# Surrogate-model predictions (not first-principles results)

Q: What does ML-r2SCAN+rVV10 give for Mo₃Te₄(011̄2) [R3̄] covered by CoGa(111) [Pm3̄m]?
A: The Φ(CoGa) − Φ(Mo₃Te₄) is -0.59 eV.